Estimates for ideal, clean interfaces

| formula | functional | remark | interfacial work of separation [J m-2] |
|---|---|---|---|
| Pd13Te3(111) grown on RuAl2(001) | surrogate r²SCAN+rVV10 | this method failed a lab check: work of separation | 3.4 |
| Pd3S(111) grown on Al(111) | surrogate r²SCAN+rVV10 | - | 3.7 |